# Approximate values from a learned model for known or invented materials (not calculations)

Compound, Space group, Case, Theory, Result
Fr2LiYOsCl10, P4/mmm, T = 300 K, ML-r2SCAN+rVV10, isotope-pure lattice thermal conductivity (LTC) 0.6 W/(m K)
Ti2RhIrSb2, Pm, -, ML-r2SCAN, "directionally averaged lattice thermal conductivity κ_l at 300 K for a monoisotopic composition (Peierls–Boltzmann equation, r2SCAN) 14 W/(m K)"
K4Ti2SnRuO10, P-1, T = 300 K, ML-r2SCAN, isotope-pure lattice thermal conductivity (LTC) 3.0 W/(m K)
RbLaZnSe3, Cmcm, T = 300 K, ML-r2SCAN+rVV10, isotope-pure lattice thermal conductivity (LTC) 1.1 W/(m K)
Er3B5O12, P21/c, at 300 K, ML-r2SCAN, isotope-pure lattice thermal conductivity (LTC) 7 W/(m K)
cesium lithium tungstate, Cc, T = 300 K, ML-r2SCAN, isotope-pure lattice thermal conductivity (LTC) 0.7 W/(m K)
LiSr6Al6TaO18, R-3, -, ML-r2SCAN, "directionally averaged lattice thermal conductivity κ_l at 300 K for a monoisotopic composition (Peierls–Boltzmann equation, r2SCAN) 1.4 W/(m K)"
PdCdF6, P-1, T = 300 K, ML-r2SCAN+rVV10, isotope-pure lattice thermal conductivity (LTC) 2.6 W/(m K)
Zr2RuFeSb2, I-42d, at 300 K, ML-r2SCAN, isotope-pure lattice thermal conductivity (LTC) 14 W/(m K)
PdS, P42/mmc, temperature: 300, ML-r2SCAN, "directionally averaged lattice thermal conductivity κ_l at 300 K for a monoisotopic composition (Peierls–Boltzmann equation, r2SCAN) 51 W/(m K)"
BeGeAs2, I-42d, temperature: 300, ML-r2SCAN, "directionally averaged lattice thermal conductivity κ_l at 300 K for a monoisotopic composition (Peierls–Boltzmann equation, r2SCAN) 55 W/(m K)"
NdMoO4Cl, Pbam, T = 300 K, ML-r2SCAN, isotope-pure lattice thermal conductivity (LTC) 1.6 W/(m K)
Li2Ag2C5, P-4, -, ML-r2SCAN, "directionally averaged lattice thermal conductivity κ_l at 300 K for a monoisotopic composition (Peierls–Boltzmann equation, r2SCAN) 5 W/(m K)"
Ca2LaCu2GaO7, C2/c, T = 300 K, ML-r2SCAN, isotope-pure lattice thermal conductivity (LTC) 2.5 W/(m K)
SrCd7GeSe10, P-1, -, ML-r2SCAN+rVV10, "directionally averaged lattice thermal conductivity κ_l at 300 K for a monoisotopic composition (Peierls–Boltzmann equation, r2SCAN) 0.5 W/(m K)"
NaBaAs, P-62m, -, ML-r2SCAN+rVV10, "directionally averaged lattice thermal conductivity κ_l at 300 K for a monoisotopic composition (Peierls–Boltzmann equation, r2SCAN) 2.0 W/(m K)"
FeH20C14N12O10, P-1, T = 300 K, ML-r2SCAN, isotope-pure lattice thermal conductivity (LTC) 1.9 W/(m K)
CuFe(CO3)2, P21/c, T = 300 K, ML-r2SCAN+U, isotope-pure lattice thermal conductivity (LTC) 4 W/(m K)
yttrium arsenate, I41/a, -, ML-r2SCAN+rVV10, "directionally averaged lattice thermal conductivity κ_l at 300 K for a monoisotopic composition (Peierls–Boltzmann equation, r2SCAN) 12 W/(m K)"
Tb2TeS2, Immm, -, ML-r2SCAN+rVV10, "directionally averaged lattice thermal conductivity κ_l at 300 K for a monoisotopic composition (Peierls–Boltzmann equation, r2SCAN) 4 W/(m K)"
Mg2TaNbO7, P21, T = 300 K, ML-r2SCAN, isotope-pure lattice thermal conductivity (LTC) 4 W/(m K)
Zn3Si4Ag8HgTe16, I-4, -, ML-r2SCAN+rVV10, "directionally averaged lattice thermal conductivity κ_l at 300 K for a monoisotopic composition (Peierls–Boltzmann equation, r2SCAN) 0.5 W/(m K)"
lithium zirconate, R-3m, T = 300 K, ML-r2SCAN, isotope-pure lattice thermal conductivity (LTC) 3 W/(m K)
AgPd2F12, P-1, T = 300 K, ML-r2SCAN+rVV10, isotope-pure lattice thermal conductivity (LTC) 1.9 W/(m K)